These calculated values have been blurred a little, so none is exact

approximate HSE06 predicts that the Mg_Hf-V_O pair in monoclinic HfO2 has a neutral-state association energy of 7.33 eV.
approximate DFT-HSE06 predicts that Cl on C's site next to vanadium (V, which isn't a vacancy) on Si's site in 4H-SiC in P63mc has a (+2/+1) thermodynamic transition level above the valence band edge of 2.7 eV.